Machine-learning estimates, not calculations

When I4/mmm Rb2HgO2(101)/Pbca ZnSb(001) is calculated with estimated r2SCAN+rVV10, the interfacial work of separation is 0.26 J/m2.
We ran estimated r2SCAN+rVV10 on I41/amd Sn(110)/R-3m MoB2(10-14) and found that its interfacial work of separation is 1.99 J/m2.
When I41md NbP(001) on I222 Ag2BaSnSe4(001) is calculated with estimated r2SCAN+rVV10 (remark: this method failed a lab check: work of separation), the interfacial work of separation is 2.54 J/m2.
We ran estimated r2SCAN+rVV10 on Pnma TiB(001)/P6/mmm MgB2(10-10) and found that its interfacial work of separation is 5.92 J/m2.